Predictions of a model fitted to DFT for known or invented materials (not calculations):

InP/MgTe$_{0.4375}$S$_{0.5625}$ heterojunction, coherently strained to (001)-oriented Zn$_{0.25}$Cd$_{0.75}$Se by ML-HSE06 with spin–orbit coupling (remark: this method failed a lab check) → conduction-band offset (second layer minus the first layer) 1.07 eV
GaP$_{0.25}$As$_{0.75}$/Al$_{0.125}$Ga$_{0.875}$As$_{0.625}$P$_{0.375}$ heterojunction, coherently strained to (001)-oriented GaP by ML-HSE06 with spin–orbit coupling (remark: this method failed a lab check) → conduction-band offset (second layer minus the first layer) -0.04 eV
Ga$_{0.8125}$In$_{0.1875}$N/GaN heterojunction, coherently strained to (0001)-oriented AlN by ML-HSE06 with spin–orbit coupling (remark: this method failed a lab check) → conduction-band offset (second layer minus the first layer) 0.60 eV
Ga$_{0.5625}$In$_{0.4375}$As/Ga$_{0.625}$In$_{0.375}$As heterojunction, coherently strained to (001)-oriented GaAs by ML-HSE06 with spin–orbit coupling (remark: this method failed a lab check) → conduction-band offset (second layer minus the first layer) 0.01 eV
GaN/In$_{0.0625}$Al$_{0.1875}$Ga$_{0.75}$N heterojunction, coherently strained to (0001)-oriented AlN by ML-HSE06 with spin–orbit coupling (remark: this method failed a lab check) → conduction-band offset (second layer minus the first layer) -0.01 eV
Ge/In$_{0.625}$Al$_{0.375}$As$_{0.375}$P$_{0.625}$ heterojunction, coherently strained to (110)-oriented GaAs by ML-HSE06 with spin–orbit coupling (remark: this method failed a lab check) → conduction-band offset (second layer minus the first layer) 0.16 eV
In0.9375Ga0.0625As/In0.8125Al0.1875As on InP(110) by ML-HSE06 with spin–orbit coupling (remark: this method failed a lab check) → conduction-band offset (second layer minus the first layer) 0.25 eV
MgSe$_{0.8125}$S$_{0.1875}$/Mg$_{0.6875}$Zn$_{0.3125}$Te heterojunction, coherently strained to (110)-oriented InP by ML-HSE06 with spin–orbit coupling (remark: this method failed a lab check) → conduction-band offset (second layer minus the first layer) 0.27 eV
Cd$_{0.5625}$Hg$_{0.4375}$S/Ga$_{0.625}$In$_{0.375}$As heterojunction, coherently strained to (001)-oriented InP by ML-HSE06 with spin–orbit coupling (remark: this method failed a lab check) → conduction-band offset (second layer minus the first layer) 0.33 eV
In$_{0.625}$Al$_{0.25}$Ga$_{0.125}$As/AlSb heterojunction, coherently strained to (110)-oriented GaAs by ML-HSE06 with spin–orbit coupling (remark: this method failed a lab check) → conduction-band offset (second layer minus the first layer) 0.07 eV
In$_{0.8125}$Al$_{0.1875}$As$_{0.8125}$Sb$_{0.1875}$/CdTe heterojunction, coherently strained to (001)-oriented InP by ML-HSE06 with spin–orbit coupling (remark: this method failed a lab check) → conduction-band offset (second layer minus the first layer) 0.55 eV
GaSb$_{0.3125}$As$_{0.6875}$/InAs heterojunction, coherently strained to (110)-oriented GaAs$_{0.375}$P$_{0.625}$ by ML-HSE06 with spin–orbit coupling (remark: this method failed a lab check) → conduction-band offset (second layer minus the first layer) -0.66 eV
Ge$_{0.28125}$Si$_{0.71875}$/Ga$_{0.9375}$In$_{0.0625}$As heterojunction, coherently strained to (001)-oriented Ge by ML-HSE06 with spin–orbit coupling (remark: this method failed a lab check) → conduction-band offset (second layer minus the first layer) 0.40 eV
Al$_{0.4375}$In$_{0.5625}$As/In$_{0.8125}$Al$_{0.1875}$As$_{0.6875}$P$_{0.3125}$ heterojunction, coherently strained to (110)-oriented InAs by ML-HSE06 with spin–orbit coupling (remark: this method failed a lab check) → conduction-band offset (second layer minus the first layer) -0.13 eV
In0.125Ga0.875As0.125P0.875/MgS on Zn0.625Cd0.375Se(001) by ML-HSE06 with spin–orbit coupling (remark: this method failed a lab check) → conduction-band offset (second layer minus the first layer) 0.54 eV
AlAs0.0625Sb0.9375/Hg0.125Mg0.875S0.25Se0.4375Te0.3125 on ZnTe(001) by ML-HSE06 with spin–orbit coupling (remark: this method failed a lab check) → conduction-band offset (second layer minus the first layer) -0.61 eV
Zn$_{0.375}$Cd$_{0.625}$S$_{0.4375}$Te$_{0.5625}$/Mg$_{0.125}$Cd$_{0.875}$S heterojunction, coherently strained to (001)-oriented Zn$_{0.125}$Cd$_{0.875}$Se by ML-HSE06 with spin–orbit coupling (remark: this method failed a lab check) → conduction-band offset (second layer minus the first layer) -0.26 eV
In$_{0.5625}$Al$_{0.4375}$As$_{0.625}$P$_{0.375}$/Ge heterojunction, coherently strained to (110)-oriented Ge by ML-HSE06 with spin–orbit coupling (remark: this method failed a lab check) → conduction-band offset (second layer minus the first layer) -0.10 eV
Ga$_{0.875}$In$_{0.125}$P/GaP$_{0.375}$As$_{0.625}$ heterojunction, coherently strained to (110)-oriented In$_{0.3125}$Al$_{0.6875}$As by ML-HSE06 with spin–orbit coupling (remark: this method failed a lab check) → conduction-band offset (second layer minus the first layer) -0.10 eV
AlSb$_{0.375}$As$_{0.625}$/InP$_{0.5}$As$_{0.5}$ heterojunction, coherently strained to (001)-oriented InP by ML-HSE06 with spin–orbit coupling (remark: this method failed a lab check) → conduction-band offset (second layer minus the first layer) -0.76 eV
GaP/Al$_{0.8125}$In$_{0.1875}$P heterojunction, coherently strained to (001)-oriented AlAs$_{0.4375}$P$_{0.5625}$ by ML-HSE06 with spin–orbit coupling (remark: this method failed a lab check) → conduction-band offset (second layer minus the first layer) -0.24 eV
In$_{0.5}$Ga$_{0.5}$As$_{0.0625}$Sb$_{0.9375}$/GaSb heterojunction, coherently strained to (001)-oriented InP by ML-HSE06 with spin–orbit coupling (remark: this method failed a lab check) → conduction-band offset (second layer minus the first layer) 0.29 eV
In$_{0.5625}$Al$_{0.4375}$As$_{0.875}$Sb$_{0.125}$/In$_{0.0625}$Al$_{0.75}$Ga$_{0.1875}$As heterojunction, coherently strained to (001)-oriented InP by ML-HSE06 with spin–orbit coupling (remark: this method failed a lab check) → conduction-band offset (second layer minus the first layer) 0.33 eV
GaP$_{0.875}$As$_{0.125}$/ZnTe$_{0.125}$Se$_{0.875}$ heterojunction, coherently strained to (110)-oriented ZnSe$_{0.8125}$Te$_{0.1875}$ by ML-HSE06 with spin–orbit coupling (remark: this method failed a lab check) → conduction-band offset (second layer minus the first layer) 0.08 eV